Neither calculated nor measured, every value below is a machine-learned model's estimate of what the named method would find. Some random noise has been added.

The estimated HSE result for the binding energy (positive if they attract) (between neutral defects) of the Br_Te-In_Zn associate in ZnTe (zinc telluride) is 0.5 eV.
We report the estimated HSE pair binding energy (positive means attraction) for neutral defects for a pair made of a substitutional yttrium impurity at the zinc site and chlorine in an interstitial position (Y<sub>Zn</sub>–Cl<sub>i</sub>) in zinc blende ZnTe as 3.0 eV.
Based on estimated HSE, the association energy (energy cost of separating the pair) for neutral defects for interstitial Co next to interstitial Li in Cu2O (Pn-3m) is estimated at about 1.4 eV.
For N substituting for Si located at the SiGe(110)/SrSi (relaxed from COD 1538529) boundary (remark: an idealized interface), the bulk-to-interface transfer energy (dopant energy at the best interface site minus that in the semiconductor) expected from estimated r²SCAN is -2.3 eV.
For the total cluster binding energy of a vacancy decorated with one Sb and three Sn on adjacent substitutional sites in α-Ge (remark: all defects neutral), estimated HSE yields 3.1 eV.
In the estimated r²SCAN description of the Ta_i defect at the boundary between Si(100) and a film of Cu (remark: an idealized interface), the segregation energy (negative when the best interface site is more stable than a site inside the semiconductor) is -1.4 eV.
Result for Ni2Si(210) covered first with an amount of H equivalent to 0.55 ML and then with NiAl(110) (remark: not checked against measurements), estimated r²SCAN level, relaxed work of separation: 1.5 J/m².
For the Al(001)-on-Ti-terminated TiB2(0001) interface carrying 10.5 atoms of Cl per square nanometre (remark: not checked against measurements), the relaxed work of adhesion at the estimated r²SCAN level of theory is 0.17 J/m².
For reference, the estimated r2SCAN+rVV10 relaxed work of separation (impurity left on the energetically preferred surface) for W(110)/LaScO3(100) with C at 12.0 atoms per nm² between film and substrate (remark: this method failed a lab check: a work of adhesion's change between two substrates) is about 1.1 J/m².
When a pair made of a substitutional Se impurity and an interstitial Nb atom in Si is treated with estimated HSE, the binding energy (positive if they attract) (between neutral defects) is 0.9 eV.
The predicted association energy (energy released on pairing) for neutral defects for a scandium–yttrium defect pair (Sc(i)–Y(Si)) in Si-I, using estimated HSE, is 2.4 eV.
Based on estimated r²SCAN, the segregation energy for interstitial Au located at the Ge(100)/TaNi2Ga boundary (remark: an idealized interface) is estimated at -2.0 eV.
At the estimated HSE level, the binding energy (neutral pair from neutral constituents, > 0 is attractive) for a pair made of substitutional Sb on the S site and the S self-interstitial (Sb(S)–S(i)) in tungstenite (WS2) (P63/mmc) is 0.2 eV.
The short answer is that the estimated HSE pair binding energy for neutral pair from neutral constituents (positive if bound) for a defect pair of a vanadium-for-indium substitution and a tantalum-for-gallium substitution in CuAu-I ordered In₀.₅Ga₀.₅As (atomically ordered alloy) is about 0.65 eV.
We report the estimated r²SCAN dopant segregation energy (best interface site relative to the semiconductor interior, negative if the interface is preferred) for substitutional N at the Si(110) face beneath a layer of Cd (remark: an idealized interface) as -2.3 eV.
The entry for Bi on Si's site next to interstitial Al in zinc-blende SiGe (F-43m, an ordered alloy) records the estimated HSE pairing energy (energy released on pairing) for neutral pair from neutral constituents as 0.3 eV.
With exchange and correlation described by estimated r²SCAN, the segregation energy (minimum dopant energy over interface sites minus its energy within the semiconductor) for As on the Si sublattice in the interfacial region of ScSi (CrB type)/Si(111) (remark: an idealized interface) is -0.90 eV.
